junction between β-Al₀.₅In₀.₂₅Ga₁.₂₅O₃ and β-(Al₀.₆₂₅Ga₀.₃₇₅)₂O₃ (substrate: β-Al₀.₇₅In₀.₅Ga₀.₇₅O₃(001)) by an ML model of a dielectric-dependent hybrid + spin-orbit coupling (remark: this method failed a lab check) => valence band step from the second layer to the first layer 0.25 eV